According to ML-r²SCAN, orthorhombic ZnNi$_3$GdB (space group Cmmm) has a bulk modulus of 149 GPa.
At the ML-HSE06 level, substitutional C on the Se site in triclinic ordered GeSe$_{0.25}$S$_{0.75}$ (space group P-1) (remark: further charges may be stable) shows a transition level above valence band (0/-1) of 0.4 eV.